A fitted model's guesses for known or invented materials (not calculations)

formula  symmetry  theory  daylight transmission at 10 nm thickness [%]
ordered Mg0.8Zn0.2Hf  C2/m  ML-r2SCAN meta-GGA  18.8
Sc12Zn10InRu3Rh2  P-4m2  ML-r2SCAN meta-GGA  25.8
Zn6MgNb5  P1  ML-r2SCAN meta-GGA  20.2
Ru2CaB2C  I4/mmm  ML-r2SCAN meta-GGA  25.7
HfTiNbRh  P4mm  ML-r2SCAN meta-GGA  23.5
Fe2Ru3Nb  P4/mmm  ML-r2SCAN meta-GGA  10.6
PuSTe  P4/nmm  ML-r2SCAN meta-GGA  55.7
Y3PtCu  P21/m  ML-r²SCAN+rVV10  34.5
ZnNi2La  Fm-3m  ML-r2SCAN meta-GGA  23.7
PtPd2Mg3Ba3  Pnma  ML-r2SCAN meta-GGA  40.5
MgRhCu  P42/mmc  ML-r2SCAN meta-GGA  27.3
MnNbTiAs  P-6m2  ML-r2SCAN meta-GGA  17.8